| Formula | Symmetry | Theory | Estimated band gap [eV] |
|---|---|---|---|
| V9Ag2Pt2O22 | Cmcm | ML-HSE06 | 1.39 |
| Ag1 Hg2 In1 Se4 | I-42m, no. 121 | ML-G0W0 with spin-orbit coupling | 0.24 |
| In2 P2 Sr1 | P63/mmc, no. 194 | ML-G0W0 with spin-orbit coupling | 1.06 |
| silver tetrabromomercurate (Ag2HgBr4) | Pbca, no. 61 | ML-HSE06 | 2.34 |
| Ge20H12N2P8 | P-1 | ML-HSE06 | 1.53 |
| HfGeCl6 | P-31c | ML-HSE06 | 4.29 |
| Al4 Cd1 Hg1 S8 | P63/m, no. 176 | ML-HSE06 | 2.83 |
| Br2 Ca1 H6 N2 | C2/m, no. 12 | ML-HSE06 | 5.73 |
| Bi2 Mg1 O4 | R-3m, no. 166 | ML-HSE06 | 3.25 |
| Pd3 S6 Sc1 | P6322, no. 182 | ML-HSE06 | 0.00 |
| Pu2 Se6 Tl3 Y1 | C2/m, no. 12 | ML-G0W0 with spin-orbit coupling | 1.69 |
| Ba2 H1 Hf1 Lu1 O5 | Pmc21, no. 26 | ML-HSE06 | 4.89 |
| Na3PtSO3·7H2O | P21, no. 4 | ML-HSE06 | 2.97 |
| Ir6 O19 Sr7 | C2/m, no. 12 | ML-HSE06 | 0.11 |
| F9 Ga2 Sc1 | P-3m1, no. 164 | ML-HSE06 | 8.75 |
| Co1 F6 Mg1 Sn1 | P312, no. 149 | ML-HSE06 | 4.62 |